- Ca₃SnO (110) covered by platinum (100): ML-r2SCAN+rVV10 (remark: this method failed a lab check) ideal work of separation (W_sep) 2.85 J/m2
- tantalum(V) nitride (001) covered by rubidium telluride (111): ML-r2SCAN+rVV10 (remark: this method failed a lab check) ideal work of separation (W_sep) 0.72 J/m2
- Fd-3m Ti2C(100) on Fm-3m VN(100): ML-r2SCAN+rVV10 (remark: this method failed a lab check) ideal work of separation (W_sep) 4.00 J/m2
- P63/mmc AuSn(0001) on I-42d SiO2(100): ML-r2SCAN+rVV10 (remark: this method failed a lab check) ideal work of separation (W_sep) 1.49 J/m2
- silver aluminum selenide (101) covered by zirconium monosulfide (001): ML-r2SCAN+rVV10 (remark: this method failed a lab check) ideal work of separation (W_sep) 0.55 J/m2
- zinc aluminum selenide (100) covered by magnesium oxide (100): ML-r2SCAN+rVV10 (remark: this method failed a lab check) ideal work of separation (W_sep) 0.20 J/m2
- lithium orthoniobate (110) covered by InGaP₂ (100) [zincblende (110)]: ML-r2SCAN+rVV10 (remark: this method failed a lab check) ideal work of separation (W_sep) 0.54 J/m2
- TiRe (110) covered by tantalum (100): ML-r2SCAN+rVV10 (remark: this method failed a lab check) ideal work of separation (W_sep) 4.80 J/m2
- hafnium silicate (101) covered by PtSn₂ (110): ML-r2SCAN+rVV10 (remark: this method failed a lab check) ideal work of separation (W_sep) 0.76 J/m2
- Nb₃B₂ (100) covered by Ti₂GaC (0001): ML-r2SCAN+rVV10 (remark: this method failed a lab check) ideal work of separation (W_sep) 4.48 J/m2
- calcium bromide (100) covered by sodium pentasulfide (110): ML-r2SCAN+rVV10 (remark: this method failed a lab check) ideal work of separation (W_sep) 0.31 J/m2
- cubic tantalum nitride (100) covered by zirconium diboride (0001): ML-r2SCAN+rVV10 (remark: this method failed a lab check) ideal work of separation (W_sep) 4.16 J/m2
- tungsten diselenide (0001) covered by zinc (0001): ML-r2SCAN+rVV10 (remark: this method failed a lab check) ideal work of separation (W_sep) 0.42 J/m2
- Gd₃GaO₆ (110) covered by thallium (10-10): ML-r2SCAN+rVV10 (remark: this method failed a lab check) ideal work of separation (W_sep) 0.60 J/m2
- copper dialuminide (110) covered by TaMoN (001): ML-r2SCAN+rVV10 (remark: this method failed a lab check) ideal work of separation (W_sep) 1.77 J/m2
- cubic tantalum nitride (100) covered by Sr₂Ru₃O₁₀ (110): ML-r2SCAN+rVV10 (remark: this method failed a lab check) ideal work of separation (W_sep) 4.69 J/m2
- I4/mcm Co2B(101) on Fm-3m CaO(100): ML-r2SCAN+rVV10 (remark: this method failed a lab check) ideal work of separation (W_sep) 1.32 J/m2
- Fd-3m YIr2(111) on Cmc21 Si2N2O(110), fit 2: ML-r2SCAN+rVV10 (remark: this method failed a lab check) ideal work of separation (W_sep) 2.90 J/m2
- aluminum antimonide (110) covered by CuAl (001): ML-r2SCAN+rVV10 (remark: this method failed a lab check) ideal work of separation (W_sep) 1.49 J/m2
- stannite-type Cu₂ZnGeTe₄ (001) covered by calcium tungstate (001): ML-r2SCAN+rVV10 (remark: this method failed a lab check) ideal work of separation (W_sep) 0.38 J/m2
- C2/c Y2SiO5(10-1) on I4/mmm CaO2(001): ML-r2SCAN+rVV10 (remark: this method failed a lab check) ideal work of separation (W_sep) 0.74 J/m2
- copper aluminum ditelluride (001) covered by silver subfluoride (10-10): ML-r2SCAN+rVV10 (remark: this method failed a lab check) ideal work of separation (W_sep) 1.30 J/m2
- I4/mmm In(101) on Fm-3m Cu(110), fit 4: ML-r2SCAN+rVV10 (remark: this method failed a lab check) ideal work of separation (W_sep) 2.30 J/m2
- I-42m Cu2HgGeS4(103) on I-42d CuGaSe2(103): ML-r2SCAN+rVV10 (remark: this method failed a lab check) ideal work of separation (W_sep) 1.31 J/m2
- Ru₂B₃ (10-10) covered by silica (001) (P4₁2₁2): ML-r2SCAN+rVV10 (remark: this method failed a lab check) ideal work of separation (W_sep) 2.34 J/m2
- titanium trisulfide (001) covered by Pd₃S (110): ML-r2SCAN+rVV10 (remark: this method failed a lab check) ideal work of separation (W_sep) 1.17 J/m2
- Fm-3m Au(111) on Fm-3m ZrN(100), fit 2: ML-r2SCAN+rVV10 (remark: this method failed a lab check) ideal work of separation (W_sep) 2.24 J/m2
- hexagonal silicon nitride (10-10) covered by AgLaOS (001): ML-r2SCAN+rVV10 (remark: this method failed a lab check) ideal work of separation (W_sep) 1.73 J/m2
- zinc oxide (11-20) covered by barium magnesium niobate (11-20): ML-r2SCAN+rVV10 (remark: this method failed a lab check) ideal work of separation (W_sep) 1.37 J/m2
- Fm-3m Ir2P(100) on Fm-3m Pd(111): ML-r2SCAN+rVV10 (remark: this method failed a lab check) ideal work of separation (W_sep) 4.83 J/m2
- Hf₃Te₂ (001) covered by cubic tantalum nitride (100): ML-r2SCAN+rVV10 (remark: this method failed a lab check) ideal work of separation (W_sep) 0.88 J/m2
- yttrium dihydride (111) covered by Zr₂InN (0001): ML-r2SCAN+rVV10 (remark: this method failed a lab check) ideal work of separation (W_sep) 2.42 J/m2